Surrogate-model predictions

| Formula | Space group | System | Theory | Result |
|---|---|---|---|---|
| 4H-SiC | - | one Be atom in an interstitial position in the first coordination shell of an interstitial H atom | estimated HSE06 | binding energy (Fermi level at mid-gap) 1.9 eV |
| monoclinic HfO2 | - | N substituting O and migrating via a O vacancy in charge state +1 | ML-predicted r2SCAN | kinetic barrier to long-range diffusion 2.26 eV |
| HfZrO4 | Pc | nearest-neighbour pair of a single La atom replacing Zr and the Ga-on-Zr substitution, an ordered alloy | surrogate HSE06 | binding energy when E_F lies at the conduction band's bottom -0.18 eV |